- Ba₄Gd₂Fe₄Si₃O₂₁ in Amm2: ML-r2SCAN, quasi-harmonic to first order mean linear thermal expansion at 300 K by r2SCAN 9 10⁻⁶/K
- Mg₅Si₂Sn₃As₁₀ in I4̄2d: ML-r²SCAN mean linear thermal expansion at 300 K 5 ppm/K
- Nd₂ZrVO₆ in P2₁/c: ML-r2SCAN, quasi-harmonic to first order mean linear thermal expansion at 300 K by r2SCAN 8 10⁻⁶/K
- Y16PdGa15O48 in P-1: ML-r2SCAN+rVV10 mean linear thermal expansion at 300 K 8 ppm/K
- Mn₂NbN₃ in Cc: ML-r2SCAN, quasi-harmonic to first order mean linear thermal expansion at 300 K by r2SCAN 5 10⁻⁶/K
- Ba₄GeO₆ in R3̄c: ML-r²SCAN mean linear thermal expansion at 300 K 14 ppm/K
- dicalcium stannate (Ca₂SnO₄) in P2/m: ML-r²SCAN mean linear thermal expansion at 300 K 9 ppm/K
- La7Te8 in Fm-3m: ML-r2SCAN, quasi-harmonic to first order mean linear thermal expansion at 300 K by r2SCAN 11 10⁻⁶/K